Surrogate-model predictions

ZnTe (F-43m), Ge migration by the vacancy mechanism, zinc-blende, on Zn's site, paired with a vacancy of Zn, charge -2 by ML-predicted r²SCAN → migration barrier 1.57 eV
hexagonal lanthanum sesquioxide (#164), C_i-Sr_La by estimated HSE06 (remark: shallow levels aren't counted) → transition level ε(-3/-1) measured from the VBM 3.8 eV
aluminium nitride, W_Al-Ti_Al by ML-predicted HSE06 → association energy ((Ti_Al-W_Al) (q = +2) formed from Ti_Al (q = +1) + W_Al (q = +1), energy released on pairing) -0.36 eV
alpha-quartz germanium(IV) oxide, Zr_Ge-Ta_Ge by ML-predicted HSE06 → association energy ((Ta_Ge-Zr_Ge) (q = +1) formed from Ta_Ge (q = +1) + Zr_Ge (q = 0), energy released on pairing) 0.15 eV
corundum aluminum(III) oxide, diffusion of the Sr_Al-V_Al complex, net charge -4 by ML-predicted r²SCAN → migration barrier 2.85 eV
c-BN, Cu on B's site next to Mg on B's site by ML-HSE06 (remark: shallow levels aren't counted) → transition level ε(-1/0) measured down from the CBM 4.78 eV
ordered Hf0.5Zr0.5O2 (#7), Ti_Hf-Ge_Hf, long-range-ordered alloy by surrogate HSE06 (remark: shallow levels aren't counted) → donor ionization energy (0/+1) 4.91 eV
monoclinic hafnium(IV) oxide, Mn_i-H_i by surrogate HSE06 → association energy ((H_i-Mn_i) (q = +5) formed from H_i (q = +1) + Mn_i (q = +4), energy released on pairing) -0.69 eV
columbium, diffusion of the B_Nb-V_Nb complex by surrogate r²SCAN → migration barrier 1.16 eV
cubic diamond (carbon), Na_i-Co_i by ML-estimated HSE06 → association energy ((Co_i-Na_i) (q = +1) formed from Co_i (q = 0) + Na_i (q = +1), energy released on pairing) 0.55 eV
monoclinic zirconium(IV) oxide, Ti_Zr-Na_Zr by ML-predicted HSE06 → association energy ((Na_Zr-Ti_Zr) (q = -3) formed from Na_Zr (q = -3) + Ti_Zr (q = 0), energy released on pairing) 0.44 eV
gallium monoarsenide, Mn_i-Te_As by surrogate HSE06 (remark: shallow levels aren't counted) → transition level ε(0/+1) measured from the VBM 1.34 eV
bixbyite diindium trioxide, V_In-Sc_In by ML-estimated HSE06 (remark: shallow levels aren't counted) → transition level ε(+1/+2) measured from the VBM 0.51 eV
beta-gallium sesquioxide, Ga_i-Sn_Ga by surrogate HSE06 (remark: shallow levels aren't counted) → transition level ε(+2/+4) measured from the VBM 3.1 eV
4H-SiC (P63mc), Ga on Si's site next to vanadium (V, which isn't a vacancy) on Si's site by ML-estimated HSE06 → association energy (E_F at the CBM, energy released on pairing) -0.48 eV
InGaZnO4 (P2/m), Cd on In's site next to interstitial F, an ordered alloy by estimated HSE06 → association energy (neutral defects, energy released on pairing) 0.61 eV
wurtzite GaN (P63mc), Cl on N's site next to In on Ga's site by estimated HSE06 → association energy (neutral defects, energy released on pairing) 0.25 eV
germanium, As_Ge-Ag_Ge by ML-predicted HSE06 (remark: shallow levels aren't counted) → acceptor ionization energy (-1/0) 0.34 eV
zinc-blende Si0.5Ge0.5, La_Ge-B_Si, long-range-ordered alloy by surrogate HSE06 → association energy (neutral defects, energy released on pairing) 1.33 eV
Si2N2O (Cmc21), Be on Si's site next to Cd on Si's site by ML-estimated HSE06 → association energy ((Be_Si-Cd_Si) (q = -3) formed from Be_Si (q = -2) + Cd_Si (q = -1), energy released on pairing) -0.68 eV
Cu2O (Pn-3m), Ti migration by the interstitial mechanism, cuprite, charge +4 by estimated r²SCAN → migration barrier 0.83 eV
zinc monoxide, C_i-Ti_Zn by ML-estimated HSE06 → association energy ((Ti_Zn-C_i) (q = +1) formed from Ti_Zn (q = +1) + C_i (q = 0), energy released on pairing) 0.51 eV
alpha-quartz silicon(IV) oxide (#154), K_i-H_i by surrogate HSE06 (remark: shallow levels aren't counted) → transition level ε(0/+2) measured from the VBM 3.71 eV
elemental silicon, K_i-C_i by ML-predicted HSE06 → association energy ((C_i-K_i) (q = 0) formed from C_i (q = -1) + K_i (q = +1), energy released on pairing) 1.1 eV
beta-trisilicon tetranitride (#176), Si_N-Nb_Si by estimated HSE06 → association energy ((Nb_Si-Si_N) (q = +2) formed from Nb_Si (q = +1) + Si_N (q = +1), energy released on pairing) 0.01 eV
hafnium(IV) silicate (#141), Ni_i-Se_O by ML-predicted HSE06 → association energy ((Se_O-Ni_i) (q = +5) formed from Se_O (q = +2) + Ni_i (q = +3), energy released on pairing) -1.3 eV
indium monophosphide, diffusion of the Mo_In-V_In complex, net charge 0 by ML-estimated HSE06 → migration barrier 2.15 eV
alpha-tin(II) oxide (#129), S_O-Ge_Sn by estimated HSE06 → association energy ((Ge_Sn-S_O) (q = 0) formed from Ge_Sn (q = 0) + S_O (q = 0), energy released on pairing) 0.03 eV
AlAs (F-43m), I migration by the vacancy mechanism, zinc-blende, on As's site, paired with a vacancy of As, charge +3 by ML-predicted HSE06 → migration barrier 2.64 eV
ZrSiO4 (I41/amd), Al on Si's site next to Cd on Zr's site by ML-predicted HSE06 (remark: shallow levels aren't counted) → transition level ε(0/+1) measured from the VBM 0.17 eV
zinc monoselenide, diffusion of the W_Zn-V_Zn complex, net charge 0 by ML-predicted HSE06 → migration barrier 2.01 eV
cadmium(II) telluride, diffusion of the Ba_Cd-V_Cd complex, doubly negative by ML-predicted r²SCAN → migration barrier 1.77 eV